Machine-learning estimates, not calculations

cubic LuRh$_{2}$ (110) on a rhombohedral Ti$_{5}$Al$_{2}$C$_{3}$ (0001) substrate was studied in ML-r2SCAN+rVV10, where its work of separation equals 4.6 J/m².
cubic ThN (100) on a monoclinic MnPS$_{3}$ (001) substrate was studied in ML-r2SCAN+rVV10 (remark: this method failed a lab check: work of separation), where its work of separation equals 1.4 J/m².
tetragonal Sn (101) on a hexagonal MoSe$_{2}$ (0001) substrate was studied in ML-r2SCAN+rVV10 (remark: this method failed a lab check: work of separation), where its work of separation equals 0.4 J/m².
Pm-3m KTaO3(110) on R-3m CdCN2(11-20) was studied in ML-r2SCAN+rVV10, where its work of separation equals 1 J/m².
Within ML-r2SCAN+rVV10, cubic HfN (100) on an orthorhombic NiSi (001) substrate is found to have a work of separation of 2.6 J/m².
P42/mnm V8N(110) on P63/mmc Co(10-11) was studied in ML-r2SCAN+rVV10, where its work of separation equals 4.6 J/m².
RuAl(110) on YSi(111) (CrB structure) was studied in ML-r2SCAN+rVV10 (remark: this method has passed no lab check, and failed one on pairs that react), where its work of separation equals 3.1 J/m².
Within ML-r2SCAN+rVV10, P63/mcm Mn5Ge3(10-10) on P4/nmm Ta2Se(001) is found to have a work of separation of 0.6 J/m².
orthorhombic NiGe (001) on a cubic Li (110) substrate was studied in ML-r2SCAN+rVV10, where its work of separation equals 2.4 J/m².
Within ML-r2SCAN+rVV10, cubic LaPd$_{3}$ (100) on an orthorhombic Ag$_{2}$GeS$_{3}$ (110) substrate (remark: this method failed a lab check: work of separation) is found to have a work of separation of 2.2 J/m².
cubic PrCd (100) on a hexagonal Ti (10-10) substrate was studied in ML-r2SCAN+rVV10, where its work of separation equals 2.7 J/m².
Hf(0001) on MoN-ended MoN(11−20) (δ-MoN structure) was studied in ML-r2SCAN+rVV10 (remark: this method has passed no lab check, and failed one on pairs that react), where its work of separation equals 4.7 J/m².
cubic SrHg (100) on a cubic GaSb (100) substrate was studied in ML-r2SCAN+rVV10 (remark: this method failed a lab check: work of separation), where its work of separation equals 1.6 J/m².
monoclinic TaSe$_{3}$ (10-1) on a rhombohedral Ba$_{3}$Nb$_{2}$O$_{8}$ (0001) substrate was studied in ML-r2SCAN+rVV10 (remark: this method failed a lab check: work of separation), where its work of separation equals 0.3 J/m².
Within ML-r2SCAN+rVV10, monoclinic MoTe$_{2}$ (001) on an orthorhombic Mo$_{2}$C (010) substrate is found to have a work of separation of 1.6 J/m².
tetragonal K$_{2}$HgO$_{2}$ (110) on an orthorhombic SnWO$_{4}$ (010) substrate was studied in ML-r2SCAN+rVV10, where its work of separation equals 0.4 J/m².
Within ML-r2SCAN+rVV10, hexagonal MoC (10-11) on an orthorhombic Co$_{2}$Si (100) substrate is found to have a work of separation of 5.1 J/m².
N-ended Ta$_{2}$N (−12−11) with a Cu$_{3}$Au (111) overlayer was studied in ML-r2SCAN+rVV10 (remark: this method has passed no lab check, and failed one on pairs that react), where its work of separation equals 2.7 J/m².
Within ML-r2SCAN+rVV10, CuAu(101) on B-ended MgB2(10−14) (aluminium diboride structure) (remark: this method has passed no lab check, and failed one on pairs that react) is found to have a work of separation of 2.1 J/m².
monoclinic As$_{2}$Te$_{3}$ (001) on a tetragonal SnO (001) substrate was studied in ML-r2SCAN+rVV10, where its work of separation equals 0.3 J/m².
cubic Cu (111) on a tetragonal Cu$_{2}$CdSnTe$_{4}$ (101) substrate was studied in ML-r2SCAN+rVV10 (remark: this method failed a lab check: work of separation), where its work of separation equals 1.5 J/m².
cubic Fe (110) on a TiSi$_{2}$ (010) [Cmcm] substrate was studied in ML-r2SCAN+rVV10, where its work of separation equals 4.4 J/m².
P-3m1 CaCd2P2(10-11) on P-1 HfZrO4(101) [baddeleyite (-101)] was studied in ML-r2SCAN+rVV10, where its work of separation equals 1.1 J/m².
Within ML-r2SCAN+rVV10, P4132 Nb3Al2C(100) on I4/mmm In(001) is found to have a work of separation of 2.4 J/m².